Surrogate-model predictions

With ML-HSE06, we obtain for the +3 state of Br_O–V_O pair in Al2O3 (space group R-3c) (corundum) a migration barrier of 2.41 eV.

Calculations on the Cu_i-N_i pair in silicon with estimated HSE06 yield an energy released by the reaction Cu_i(+1) + N_i(0) → Cu_i–N_i(+1) of 0.76 eV.

With ML-HSE06, we obtain for an Al atom occupying a Si site next to Lu in place of one C atom in zinc-blende SiC (remark: shallow levels aren't counted) a thermodynamic 0/-1 level above the valence band of 2.02 eV.

With ML-predicted r2SCAN, we obtain for substitutional Ag on the Pt sublattice diffusing with a Pt vacancy in Pt (space group Fm-3m) (fcc) an energy barrier for diffusion (excluding formation) of 1.46 eV.

Calculations on Mg occupying one Ga site paired with As substituting for Ga at nearest-neighbour distance in β-Ga2O3 with ML-predicted HSE06 yield a binding energy (positive if they attract) (As_Ga(0) + Mg_Ga(-1) → As_Ga–Mg_Ga(-1)) of 0.1 eV.

With estimated HSE06, we obtain for Lu at an Al site beside substitutional C on the N sublattice in wurtzite AlN (space group P63mc) a neutral binding energy of 0.5 eV.

With surrogate r2SCAN, we obtain for Zr interstitial carrying total charge +2 in YF3 (orthorhombic) a long-range migration barrier of 1.6 eV.

Calculations on La on Be's site next to Y on Be's site in wurtzite BeO with ML-estimated HSE06 (remark: shallow levels aren't counted) yield a ε(+2/0) above the valence band maximum of 7.14 eV.

Calculations on the Fe_Ga-Si_Ga complex in InGaZnO4 (space group P2/m) (an ordered alloy) with estimated HSE06 yield a binding energy for E_F pinned at the conduction band's bottom of 0.54 eV.

Calculations on a N_i interstitial beside a lithium atom occupying a gallium site in wurtzite GaN with ML-predicted HSE06 yield an energy lowering upon pairing, Li_Ga(-2) + N_i(+1) → Li_Ga–N_i(-1) of 2.26 eV.

With ML-HSE06, we obtain for a Ga_Mo substitution paired with a Nb atom occupying a Mo site in bulk 2H-MoS2 (remark: shallow levels aren't counted) a E_C − ε(-2/-3) of 0.48 eV.

With ML-estimated HSE06, we obtain for interstitial Ga diffusion in HfSiO4 (space group I41/amd) (zircon-type, charge -1) an activation energy for migration of 0.55 eV.

With surrogate r2SCAN, we obtain for Re_Nb bound to a nearest-neighbour Nb vacancy in bcc Nb a kinetic barrier to long-range diffusion of 1.79 eV.

Calculations on a nearest-neighbor pair of an extra, interstitial Li atom and a Ti_Mg substitution in MgO (space group Fm-3m) with ML-HSE06 yield a fixed-charge binding energy (q = +1) of 0.24 eV.

With ML-HSE06, we obtain for a complex of P on the Hf site and Si at a Hf site in monoclinic HfO2 (remark: shallow levels aren't counted) a transition level above valence band (-2/-3) of 5.01 eV.

With surrogate HSE06, we obtain for a complex of As replacing an O atom and an extra, interstitial Co atom in hexagonal La2O3 (remark: shallow levels aren't counted) a E_C − ε(+8/+7) of 4.42 eV.

Calculations on the O_As-Co_i complex in zinc-blende GaAs (space group F-43m) with ML-predicted HSE06 yield a binding energy (attraction positive) for O_As(-1) + Co_i(+1) → O_As–Co_i(0) of 0.96 eV.

Calculations on the Ag_Al-Ca_Al complex in rhombohedral LaAlO3 with ML-predicted HSE06 (remark: shallow levels aren't counted) yield a thermodynamic -1/-2 level above the valence band of 1.23 eV.

With surrogate HSE06, we obtain for H_int^-1 in TiO2 (anatase) a migration barrier of 0.64 eV.

With surrogate HSE06, we obtain for As on the Si sublattice next to substitutional Y on the Si site in beta-Si3N4 (space group P63/m) (remark: shallow levels aren't counted) a transition level below conduction band (-2/-4) of 0.16 eV.

With ML-predicted r2SCAN, we obtain for W interstitial in charge state 0 in LiTaO3 (rhombohedral) a hopping barrier for long-range diffusion of 1.53 eV.

Calculations on the Na_B-Te_As complex in c-BAs with ML-predicted HSE06 (remark: shallow levels aren't counted) yield a ε(0/-1) above the valence band maximum of 0.69 eV.

With surrogate HSE06, we obtain for substitutional Cd on the Si site directly beside an extra O atom between lattice sites in alpha-quartz SiO2 (space group P3221) an association energy for Cd_Si(-1) + O_i(0) → Cd_Si–O_i(-1) of 1.83 eV.

With ML-predicted HSE06, we obtain for the P_Se-Te_Se pair in zinc-blende ZnSe (space group F-43m) a complex binding energy for total charge -1 of 0.17 eV.